crystal, space group, case, theory, energy to exchange two nearby atoms [eV]
RhPd2S4, C2/m, "Rh and Pd on each other's sites, charge: 0", ML-r²SCAN, 0.12
Y5Ir2O12, C2/m, "Ir and Y on each other's sites, charge: 0", ML-r²SCAN, 3.05
MgBeS2, P-4m2, "single Mg ↔ Be site swap, charge: 0", ML-r²SCAN+rVV10, -0.21
Cu3InTe4, I-42m, "single Cu ↔ In site swap, charge: 0", ML-r²SCAN, 0.41